Estimates for ideal, clean interfaces

When TiSe (10-10) grown on YPtSb (110) is calculated with estimated r²SCAN+rVV10 (remark: this method failed a lab check: work of separation), the work per unit area to separate the interface into two free surfaces is 1.57 J m⁻².
We ran estimated r²SCAN+rVV10 on NdSe (100) grown on Y2C (10-14) and found that its work per unit area to separate the interface into two free surfaces is 1.12 J m⁻².
When NiSi2 (110) grown on MgBr2 (0001) is calculated with estimated r²SCAN+rVV10 (remark: this method failed a lab check: work of separation), the work per unit area to separate the interface into two free surfaces is 0.24 J m⁻².
When Fe (100) grown on AuSn4 (010) is calculated with estimated r²SCAN+rVV10, the work per unit area to separate the interface into two free surfaces is 2.98 J m⁻².
We ran estimated r²SCAN+rVV10 on TiSe (10-10) grown on Li (100) and found that its work per unit area to separate the interface into two free surfaces is 1.3 J m⁻².
We ran estimated r²SCAN+rVV10 on Al (111) grown on cubic CuI (110) (remark: this method failed a lab check: work of separation) and found that its work per unit area to separate the interface into two free surfaces is 0.7 J m⁻².
When hexagonal NbN (10-12) grown on Hf3Te2 (001) is calculated with estimated r²SCAN+rVV10, the work per unit area to separate the interface into two free surfaces is 1.65 J m⁻².
When RuSi (100) grown on AuBr (001) is calculated with estimated r²SCAN+rVV10, the work per unit area to separate the interface into two free surfaces is 0.67 J m⁻².
When Cr2AlC (10-10) grown on MgI2 (0001) is calculated with estimated r²SCAN+rVV10 (remark: this method failed a lab check: work of separation), the work per unit area to separate the interface into two free surfaces is 0.23 J m⁻².
We ran estimated r²SCAN+rVV10 on WC (11-20) grown on monoclinic HfZrO4 (10-2) [ferroelectric hafnia (210)] (remark: this method failed a lab check: work of separation) and found that its work per unit area to separate the interface into two free surfaces is 2.41 J m⁻².
When In (110) grown on Zr3Al3C5 (0001) is calculated with estimated r²SCAN+rVV10, the work per unit area to separate the interface into two free surfaces is 1.67 J m⁻².
When CaCN2 (11-20) grown on CaMoO4 (101) is calculated with estimated r²SCAN+rVV10, the work per unit area to separate the interface into two free surfaces is 0.81 J m⁻².
We ran estimated r²SCAN+rVV10 on TmTl (111) grown on c-BN (111)A (remark: this method failed a lab check: work of separation) and found that its work per unit area to separate the interface into two free surfaces is 3.06 J m⁻².
When MgCu2 (110) grown on BaMoO3 (110) is calculated with estimated r²SCAN+rVV10, the work per unit area to separate the interface into two free surfaces is 1.43 J m⁻².
We ran estimated r²SCAN+rVV10 on Zr2Se (100) grown on MoSi2 (001) and found that its work per unit area to separate the interface into two free surfaces is 1.9 J m⁻².
We ran estimated r²SCAN+rVV10 on NdScO3 (100) grown on ilmenite-type CaSnO3 (10-14) and found that its work per unit area to separate the interface into two free surfaces is 2.26 J m⁻².
When hexagonal C (0001) grown on Sr3GaN3 (0001) is calculated with estimated r²SCAN+rVV10 (remark: this method failed a lab check: work of separation), the work per unit area to separate the interface into two free surfaces is 0.48 J m⁻².
We ran estimated r²SCAN+rVV10 on VB2 (10-11) grown on Gd2BiO2 (001) and found that its work per unit area to separate the interface into two free surfaces is 2.66 J m⁻².
We ran estimated r²SCAN+rVV10 on NiAs (10-10) grown on Te2SO7 (010) (remark: this method failed a lab check: work of separation) and found that its work per unit area to separate the interface into two free surfaces is 0.11 J m⁻².
When P63/mcm Nb5N6(0001) on P63/mcm Ta5N6(0001) is calculated with estimated r²SCAN+rVV10, the work per unit area to separate the interface into two free surfaces is 5.54 J m⁻².
We ran estimated r²SCAN+rVV10 on 1T'-MoTe2 (001) grown on MgB2 (10-10) and found that its work per unit area to separate the interface into two free surfaces is 1.26 J m⁻².
We ran estimated r²SCAN+rVV10 on TaP (101) grown on WC (11-20) and found that its work per unit area to separate the interface into two free surfaces is 3.73 J m⁻².
We ran estimated r²SCAN+rVV10 on NbAs (001) grown on Cu2ZnGeSe4 (103) (remark: this method failed a lab check: work of separation) and found that its work per unit area to separate the interface into two free surfaces is 2.57 J m⁻².
We ran estimated r²SCAN+rVV10 on FePt (101) grown on TiO (001) and found that its work per unit area to separate the interface into two free surfaces is 3.06 J m⁻².
We ran estimated r²SCAN+rVV10 on TaS2 (0001) grown on Co2B (110) and found that its work per unit area to separate the interface into two free surfaces is 2.24 J m⁻².
We ran estimated r²SCAN+rVV10 on Ta2AlC (0001) grown on Ba2TiSi2O8 (110) (remark: this method failed a lab check: work of separation) and found that its work per unit area to separate the interface into two free surfaces is 2.35 J m⁻².
We ran estimated r²SCAN+rVV10 on VIr3 (111) grown on BaI2 (001) (remark: this method failed a lab check: work of separation) and found that its work per unit area to separate the interface into two free surfaces is 0.78 J m⁻².
When CaH2 (011) grown on BaMg2Bi2 (10-11) is calculated with estimated r²SCAN+rVV10, the work per unit area to separate the interface into two free surfaces is 0.94 J m⁻².
When BaSnO3 (110) grown on CaHI (001) is calculated with estimated r²SCAN+rVV10, the work per unit area to separate the interface into two free surfaces is 0.32 J m⁻².
When ErSb (100) grown on BaMoO3 (100) is calculated with estimated r²SCAN+rVV10, the work per unit area to separate the interface into two free surfaces is 1.5 J m⁻².
We ran estimated r²SCAN+rVV10 on Sr (111) in contact with TiSi (001) (FeB type) (remark: this method has passed no lab check, and failed one on pairs that react) and found that its reversible work per unit area to separate the interface into two free surfaces is 1.52 J m⁻².
When Rb2PtS2 (001) grown on cubic ZnS (110) is calculated with estimated r²SCAN+rVV10, the work per unit area to separate the interface into two free surfaces is 0.32 J m⁻².